Estimates for ideal, clean interfaces

Cmcm ScGe(010) on I-42d AgInS2(110) / estimated r2SCAN+rVV10 (remark: this method failed a lab check: work of separation) / work of separation 1.5 J/m²
TiAl(101)–TiSi-terminated Ti5Si3(10−11) (Mn5Si3 structure) interface / estimated r2SCAN+rVV10 (remark: this method has passed no lab check, and failed one on pairs that react) / work of separation 3.2 J/m²